{"formula": "(010) FeSbSe surface", "sg": "#14", "xc": "ML-r2SCAN", "adsorption energy of H by r2SCAN [eV]": -0.34}
{"formula": "(021) ordered Al₂Ga₂GeTe₀.₅S₀.₅As₂ surface", "sg": "#1", "xc": "an ML model of the study of adsorption in HSE06+D4 (starting from r²SCAN's structures)", "adsorption energy of Cl by HSE06+D4 [eV]": -1.15}
{"formula": "(100) BiPr₃N surface", "sg": "#221", "xc": "ML-RPBE", "adsorption energy of H by RPBE [eV]": -0.61}
{"formula": "(110) CuNi₂Ti surface", "sg": "#139", "xc": "ML-RPBE", "adsorption energy of OH by RPBE [eV]": -1.17}
{"formula": "(131) Au₂PdSr₈ surface", "sg": "#12", "xc": "ML-RPBE", "adsorption energy of H by RPBE [eV]": -0.53}
{"formula": "(103) InZnPd surface", "sg": "#139", "xc": "ML-r2SCAN", "adsorption energy of Cl by r2SCAN [eV]": -1.20}
{"formula": "(001) AgZrVH₃ surface", "sg": "#129", "xc": "ML-RPBE", "adsorption energy of O by RPBE [eV]": 0.34}
{"formula": "(100) Ni₃Fe₁₀NbLu surface", "sg": "#107", "xc": "an ML model of the study of adsorption in HSE06 (starting from r²SCAN's structures)", "adsorption energy of CO by HSE06 [eV]": -2.27}
{"formula": "(101̄0) Ir₂CoCd₃O₉ surface", "sg": "#194", "xc": "ML-r2SCAN", "adsorption energy of H by r2SCAN [eV]": -1.41}
{"formula": "VY", "sg": "Pm-3m", "case": "(110) surface", "xc": "an ML model of the study of adsorption in HSE06 (starting from r²SCAN's structures)", "adsorption energy of H by HSE06 [eV]": -1.09}
{"formula": "(111) CuRh₆Mg₄Si₆ surface", "sg": "#229", "xc": "ML-BEEF-vdW, on RPBE's structures", "adsorption energy of H by BEEF-vdW [eV]": -0.35}
{"formula": "(110) SnBeAg₂S₄ surface", "sg": "#82", "xc": "an ML model of the study of adsorption in HSE06+D4 (starting from r²SCAN+rVV10's structures)", "adsorption energy of O by HSE06+D4 [eV]": 1.34}
{"formula": "(112̄1) Nb₂NiN₃ surface", "sg": "#189", "xc": "ML-r2SCAN", "adsorption energy of H by r2SCAN [eV]": -0.98}
{"formula": "(210) ZnSr₃Se₄ surface", "sg": "#215", "xc": "an ML model of the study of adsorption in HSE06 (starting from r²SCAN's structures)", "adsorption energy of H by HSE06 [eV]": 0.87}
{"formula": "(213̄0) ReScSi surface", "sg": "#189", "xc": "ML-RPBE", "adsorption energy of O by RPBE [eV]": -2.24}
{"formula": "Lu4NiN3", "sg": "P4mm", "case": "(103) surface", "xc": "an ML model of the study of adsorption in HSE06 (starting from r²SCAN's structures)", "adsorption energy of H by HSE06 [eV]": -0.96}